Estimates, from a fitted model

For each compound: ML-estimated bulk modulus B [GPa]; ML-estimated melting point T_m [kelvins]
CdBi, 35 454
K3La9B8O27, 90 1795
GaNi2C, 170 1205
C2/c TmB3O6, 160 1488
P6322 Mn3N, 150 1562
ReTaBr, 65 1840
LaIn2Pt, 80 1552
SmPO3, 110 1586